# Output of a DFT surrogate for possibly hypothetical materials

When KCaAsS4 (P2_1/m, No. 11) is calculated with ML-r2SCAN+rVV10, the heat of formation is -1.16 eV atom⁻¹.
When Mg48Zr2Be2Pt27 (Cmmm, No. 65) is calculated with ML-r2SCAN, the heat of formation is -0.72 eV atom⁻¹.